Machine-learning estimates, not calculations

{"compound": "alpha-Al2O3", "space_group": "R-3c", "system": "Si–Li complex (Si_Al–Li_Al)", "method": "estimated HSE", "remark": "shallow levels aren't counted", "transition level above valence band (+1/0) [eV]": 0.88}
{"compound": "monoclinic HfO2", "space_group": "P21/c", "system": "Lu on Hf's site next to interstitial Na", "method": "estimated HSE", "remark": "shallow levels aren't counted", "transition level above valence band (0/-1) [eV]": 5.65}